# Values estimated by a neural network for possibly hypothetical materials (not first-principles results)

Sc36CoPd17C18 [Amm2, orthorhombic]; ML-DFT-r2SCAN; absolute value of the spin polarization at EF: 5.2 %
SrCu2(TeS3)2Br2 [P21]; ML-DFT-r2SCAN; density of states effective mass for electrons: 2.10 m_0
Nb5Bi7TePSe4 [I4/mmm, tetragonal]; ML-r2SCAN+rVV10; longitudinal speed of sound: 3.35 km/s
Ba6SiTe6SeS4 [Pc, monoclinic], absolute temperature 300 K; ML-r2SCAN+rVV10; phonon frequency below which 90% of the heat is carried: 72.6 cm^-1
Sr2Si3O8 [P21], at 300 K; ML-DFT-r2SCAN; lattice thermal conductivity including grain-boundary scattering (100 nm grains): 1.54 W m-1 K-1
scandium dichloride [P6_3/mmc, hexagonal]; ML-DFT-r2SCAN; average imaginary part of the interband relative permittivity (800–2500 nm): 0.3
PbBi6O12 [P1]; ML-r2SCAN shifted to the HSE06 gap; birefringence Δn at long wavelengths: 0.117
amorphous Si0.78La0.22O0.548N0.895; ML-r2SCAN with HSE06's shift (remark: a learned potential made the glass; this method failed a lab check); RI at 633 nm: 1.977
AlP0.375Sb0.625/InAs on GaAs(110); ML-HSE06+SOC; predicted band gap Eg of InAs: 0.351 eV
CdSe/AlSb0.4375As0.5625 heterojunction, coherently strained to (001)-oriented InP; ML-HSE06+SOC; predicted band gap Eg of AlAs0.5625Sb0.4375: 1.60 eV
Sr3LiYW3O14 [P-1, triclinic]; ML-DFT-r2SCAN; predicted aV (lowest direct gap): -0.51 eV
ScIrSbAl4 [P4/mmm, tetragonal]; ML-DFT-r2SCAN; unscreened Drude plasma energy: 4.20 eV